## Si0.25Ge0.6875Sn0.0625/Ge0.875Si0.125 interface on GaAs(001)
ML-HSE06+SOC results
remark: this method failed a lab check
CBO (Si0.125Ge0.875 relative to Si0.25Ge0.6875Sn0.0625): 0.0 eV

## orthorhombic cesium fluoroborate (Pnma), lanthanum incorporated on the cesium sublattice (La_Cs), in the growth that favours it most
ML-r²SCAN with HSE06 band edges results
remark: further charges may be stable
formation energy ΔEf with the Fermi level at the center of the bandgap: -0.4 eV

## orthorhombic Sc8SiGe6O26 (Imm2)
ML-HSE06 hybrid DFT results
estimated energy band gap: 5.5 eV

## amorphous Nb0.5Si0.5O1.37N0.59 on GaN
ML-r²SCAN with hybrid band edges results
remark: a learned potential made the glass; this method failed a lab check
electron injection barrier: 0.9 eV

## orthorhombic C6H6AgFO4 (Cmcm)
ML-HSE06 hybrid DFT results
high-frequency dielectric constant: 2.7

## amorphous Te51Ta49 oxide
ML-r²SCAN+rVV10 results
remark: a learned potential made the glass
ΔE_form: -2.1 eV per atom

## monoclinic Ag2FeGaO4 (P21/m)
ML-r²SCAN+U and PBEsol+U results
high-frequency dielectric constant: 7.2

## monoclinic ordered Hf0.2Zr0.8Y (C2/m), (10-1) slab
ML-DFT (PBEsol) results
work function: 3.2 eV